# ML estimates (not simulated directly)

Task: estimate the ML-r2SCAN result for SiO2/HfO2 (amorphous, oxide dipole layer with W/Li = 75/25) (remark: a learned potential made the glass; this method failed a lab check; the HfO2 is largely crystalline).
Answer: threshold shift -0.494 V

Task: estimate the ML model of the study of a defect (r2SCAN, against HSE06's band edges) result for the Na interstitial (Na_i) in MgB7 (Imma, #74) (remark: further charges may be stable).
Answer: defect's formation energy in mid-gap, under the growth that favours it 1.88 eV

Q: What does ML-HSE06 give for CeCdBr6 (C2/m, #12)?
A: The predicted band gap is 2.17 eV.

Task: estimate the ML-r2SCAN result for CaHfCoAs2Au2O13 (Cm, #8).
Answer: bulk modulus 111 GPa